Calculated results with some random noise added

{"compound": "2H-MoS2", "space_group": "P63/mmc", "system": "substitutional F on the S site in the first coordination shell of the Nb-on-Mo substitution", "method": "approximate HSE06", "transition level above valence band (0/-1) [eV]": 1.21}
{"compound": "polar orthorhombic HfO2", "system": "nearest-neighbor pair of a V_O vacancy and substitutional Al on the Hf sublattice", "method": "approximate HSE06", "-1/-3 level, VBM-referenced [eV]": 5.43}
{"compound": "bixbyite Sc2O3", "system": "Mg on Sc's site next to N on O's site", "method": "approximate HSE06", "remark": "Mg_Sc–N_O(+4) can rearrange into a lower defect; the host may rearrange around Mg_Sc–N_O(+4)", "transition level above valence band (+4/+3) [eV]": 0.26}
{"compound": "monoclinic ZrO2", "space_group": "P21/c", "system": "Cl occupying one O site paired with substitutional Ca on the Zr site at nearest-neighbour distance", "method": "approximate HSE06", "transition level above valence band (-1/-2) [eV]": 4.79}